Values estimated by a neural network (not simulated directly).

Calculations on TlPuV2O8 (C2/m) with ML-r2SCANh (remark: without LO-TO splitting) yield a maximum zone-center phonon frequency (no LO-TO splitting) of 982 cm⁻¹.
Calculations on CdO/In0.0625Al0.8125Ga0.125N on ZnO(0001) with ML-HSE06 with spin–orbit coupling (remark: this method failed a lab check) yield a band offset CBM(In0.0625Al0.8125Ga0.125N) − CBM(CdO) of 1.72 eV.
Calculations on BaAgAu3 (I4mm) with ML-r²SCAN yield a predicted VBM–CBM gap of 0.00 eV.
Calculations on Li2LaYSe4 (P2/m) with ML-HSE06 with spin-orbit coupling where it matters, averaged at 300 K, over all directions yield a ⟨mh*⟩ (HSE06) of 0.89 m0.
Calculations on the Mo(Fe) alloy at 550 K with ML-r²SCAN yield a Gibbs free energy of grain boundary segregation of -0.64 eV.
With ML-r2SCAN+rVV10 with HSE06 band edges, we obtain for YAlO3(001)/Ba2SnO4(001) a band offset VBM(YAlO3) − VBM(Ba2SnO4) of -0.52 eV.
With ML-r2SCAN+rVV10 with HSE06 band edges, we obtain for F-43m GaP(110) on F-43m GaP(111)A, fit 2 a band offset VBM(film) − VBM(substrate) of 0.05 eV.
Calculations on CdTe(001) covered by Au2Bi with ML-r²SCAN yield an interfacial energy of 0.37 J/m^2.
Calculations on the Mo(K) alloy at 750 K with ML-r²SCAN yield a Gibbs free energy of grain boundary segregation of -2.26 eV.
Calculations on the interface of β-In0.25Al0.75GaO3 with β-Ga1.5Al0.5O3 on a (001) β-In0.5Ga1.5O3 substrate with an ML model of a dielectric-dependent hybrid with spin–orbit coupling (remark: this method failed a lab check) yield a band offset CBM(β-Al0.5Ga1.5O3) − CBM(β-Al0.75In0.25GaO3) of -0.13 eV.
With ML-r2SCAN+rVV10, we obtain for La3InSe6 (Cmc2_1) an isotope-pure κph at room temperature, averaged over directions (BTE, r2SCAN) of 1.91 W m-1 K-1.
With ML-r2SCAN+rVV10, we obtain for rock salt-structured LiF(110) covered by Au(001) (remark: this method failed a lab check) an ideal work of separation (W_sep) of 0.51 J/m^2.
Calculations on rhombohedral Al2O3(01-12)/monoclinic BiVO4(010) with ML-r2SCAN+rVV10 with HSE06 band edges yield a band offset VBM(Al2O3) − VBM(BiVO4) of -0.72 eV.
Calculations on Al on Zn's site in ZnSb2O6 (P42/mnm) with ML-HSE06 (remark: further charges may be stable) yield an ε(+1/0) − Ev of 2.75 eV.
Calculations on amorphous La59Ti23Mo18 oxide with ML-r2SCAN with HSE06's shift (remark: a learned potential made the glass; this method failed a lab check) yield a predicted Tauc gap energy ET of 4.21 eV.
With ML-r²SCAN, we obtain for a (10-14)-oriented Sr2Li6In surface (P-3m1) a work function of 2.83 eV.